Estimated by a model fitted to DFT

- P-62m TaN(10-11) on Fd-3m YPt2(110): surrogate r²SCAN+rVV10 work of separation W_sep 2.95 J m-2
- tetragonal Ti5Si4(001)/tetragonal FeF2(001) interface: surrogate r²SCAN+rVV10 (remark: this method failed a lab check: work of separation) work of separation W_sep 2.51 J m-2
- tetragonal WO3(001)/cubic SrTiO3(100) interface: surrogate r²SCAN+rVV10 work of separation W_sep 0.54 J m-2
- hexagonal LaZn5(0001)/cubic ErMg(110) interface: surrogate r²SCAN+rVV10 work of separation W_sep 2.68 J m-2
- I4/mmm WSi2(110) on Pm-3m NdCd(100): surrogate r²SCAN+rVV10 work of separation W_sep 3.08 J m-2
- cubic V(110)/rhombohedral GeTe(11-20) interface: surrogate r²SCAN+rVV10 (remark: this method failed a lab check: work of separation) work of separation W_sep 2.87 J m-2
- I4/mmm La2BiO2(103) on Fm-3m Co2MnGa(110): surrogate r²SCAN+rVV10 work of separation W_sep 1.72 J m-2
- tetragonal HfO2(100)/orthorhombic CaPtO3(010) interface: surrogate r²SCAN+rVV10 work of separation W_sep 1.23 J m-2
- tetragonal Mo5Si3(110)/tetragonal TiGa3(101) interface: surrogate r²SCAN+rVV10 work of separation W_sep 3.4 J m-2
- orthorhombic WTe2(001)/cubic FeCo(110) interface: surrogate r²SCAN+rVV10 work of separation W_sep 1.41 J m-2
- tetragonal VNi3(001)/tetragonal Ti5Se4(110) interface: surrogate r²SCAN+rVV10 work of separation W_sep 2.28 J m-2
- tetragonal CoPt(001)/tetragonal SnO(001) interface: surrogate r²SCAN+rVV10 (remark: this method failed a lab check: work of separation) work of separation W_sep 2 J m-2
- Fd-3m LuIr2(100) on Fm-3m ZrN(100): surrogate r²SCAN+rVV10 work of separation W_sep 2.93 J m-2
- cubic Li(111)/tetragonal MoSi2(101) interface: surrogate r²SCAN+rVV10 work of separation W_sep 2.52 J m-2
- cubic Ra(110)/cubic CoSi2(111) interface: surrogate r²SCAN+rVV10 work of separation W_sep 1.75 J m-2
- P63/mmc NbSe2(0001) on P63/mmc Ti2InN(0001): surrogate r²SCAN+rVV10 work of separation W_sep 2.91 J m-2
- cubic Cs(110)/hexagonal NbB2(10-11) interface: surrogate r²SCAN+rVV10 work of separation W_sep 0.91 J m-2
- rutile-type SiO2(110)–Tl(0001) interface: surrogate r²SCAN+rVV10 (remark: this method failed a lab check: a work of adhesion's change between two substrates) work of separation W_sep 0.63 J m-2
- hexagonal MnBi(10-10)/cubic HfB12(110) interface: surrogate r²SCAN+rVV10 work of separation W_sep 2.25 J m-2
- SrSnO3(001)–AgMg(110) interface: surrogate r²SCAN+rVV10 (remark: this method failed a lab check: a work of adhesion's change between two substrates) work of separation W_sep 2.02 J m-2
- tetragonal NbGa3(101)/hexagonal Cr2AlC(0001) interface: surrogate r²SCAN+rVV10 work of separation W_sep 4.31 J m-2
- TiSi2(010) [Cmcm]/hexagonal NbN(10-11) interface: surrogate r²SCAN+rVV10 work of separation W_sep 3.58 J m-2
- cubic PtSn2(111)/rhombohedral RbHoS2(0001) interface: surrogate r²SCAN+rVV10 (remark: this method failed a lab check: work of separation) work of separation W_sep 0.33 J m-2
- monoclinic CoGe(001)/orthorhombic W2C(111) interface: surrogate r²SCAN+rVV10 work of separation W_sep 4.66 J m-2